A fitted model's guesses (not simulated directly):

We ran ML-r²SCAN on a neutral vacancy on the Ge sublattice (V_{Ge}) in GeP [P6₃/mmc, #194] (Ge-rich regime) and found that its formation energy E_f is 1.90 eV. We ran ML-r²SCAN on the Ir₆RhCo (113) surface [P4/mmm, #123] and found that its surface energy per unit area is 2.69 J m-2. We ran ML-r²SCAN on VAuSi [Pnma] and found that its bare plasma frequency ωpl is 1.42 eV. We ran ML-r2SCAN+rVV10 on the Hg₂NOF₅ (100) surface [P1̄, #2] and found that its surface energy per unit area is 0.28 J m-2. We ran ML-r²SCAN on a neutral Ag vacancy in AgMg2GaS4 [I-42m] (Ag-rich) and found that its formation energy E_f is 1.65 eV. When a Bi (0001) coating on LiYF₄ (101) is calculated with ML-r2SCAN+rVV10 with HSE06 band edges, the n-SBH is 4.20 eV. When the (401) surface of CsPdSe [C2/m] is calculated with ML-r²SCAN, the workfunction is 3.00 eV. When the Fe–Zn antisite pair in ZnFe₃ [Pm3̄m, #221] (charge: 0) is calculated with ML-r²SCAN, the swap energy ΔE_swap for two nearby atoms is 0.37 eV. We ran ML-r²SCAN on SrAu5Sn2 [Immm] and found that its bare plasma frequency ωpl is 4.85 eV. We ran ML-r2SCAN+rVV10 with HSE06 band edges on WSi₂N₄ monolayer contacted by HfN (100) (remark: this method failed a lab check) and found that its n-SBH is -0.02 eV. When Ga₂AuAgS₄ [I4̄, #82] is calculated with ML-HSEsol, the estimated electronic band gap is 1.63 eV. When a F atom occupying a S lattice site (F_{S}) in Au₂SrS₂ [I4₁/amd, #141] is calculated with ML-HSE (remark: further charges may be stable), the trap level Et − Ev (+1/0) is 1.09 eV. We ran ML-r²SCAN on AlFe₄Hf [F4̄3m, #216] and found that its Drude plasma frequency calculated with r2SCAN is 3.25 eV. We ran ML-r²SCAN on ZnSiN2 [Pbca] (at 300 K) and found that its kL (no isotope scattering) is 26.1 W/(m K). When Ga₂CaSe₄ [I422, #97] is calculated with ML-r2SCAN+rVV10 (remark: without LO-TO splitting), the highest optical phonon frequency at Γ is 296 1/cm. When a neutral vacancy on the Sb sublattice (V_{Sb}) in ScGeSb [P2₁/m, #11] (Sb-rich regime) is calculated with ML-r²SCAN, the formation energy E_f is 1.04 eV.